# Output of a DFT surrogate for real and hypothetical materials (not calculations)

We ran ML-DFT-HSE06 on KMgHfCl₆ (space group P3̄1c, No. 163) and found that its estimated VBM–CBM gap is 1.4 eV.
When Rh (001) deposited on MgAl₂O₄ (001) is calculated with ML-r²SCAN+rVV10 (remark: this method failed a lab check), the W_sep is 1.1 J m-2.
We ran ML-DFT-HSE06 on BaSr₂ZnSb₂O (space group I4/mmm, No. 139) and found that its high-frequency dielectric constant ε_∞ is 8.
When Nb_Hf in SrHfV₂O₈ (space group I4̄m2, No. 119) is calculated with ML-DFT-HSE06 (remark: further charges may be stable), the (0/−) charge transition level above the VBM is 4.1 eV.
We ran ML-DFT-r2SCAN on Na₂Li(NH₂)₃ (space group P4₂/m, No. 84) (remark: without LO-TO splitting) and found that its highest-frequency Γ mode without LO–TO splitting is 3536 cm^-1.
When F on Se's site in SrCuScSe3 (space group P21/m) is calculated with ML-DFT-HSE06 (remark: further charges may be stable), the (+/0) charge transition level above the VBM is 1.3 eV.
We ran an ML model of the study of adsorption in HSE06 (starting from r²SCAN's structures) on Mo₂IrPd(112) (space group Pmm2, No. 25) and found that its E_ads(H) from HSE06 is -0.9 eV.
We ran ML-r²SCAN+rVV10 on 1L MoS₂ on a PdTe₂ electrode and found that its work per unit area to rigidly separate the interface is 0.3 J m-2.